ML estimates for possibly hypothetical materials:

We ran ML-r²SCAN on non-crystalline Fe<sub>0.62</sub>B<sub>0.25</sub>Ni<sub>0.13</sub> (remark: a learned potential made the glass) and found that its E<sub>form</sub> is -0.01 eV/atom. We ran ML-r²SCAN+rVV10 on amorphous Zn51Mg23S13Sn13 oxide (remark: a learned potential made the glass) and found that its E<sub>form</sub> is -2.03 eV/atom.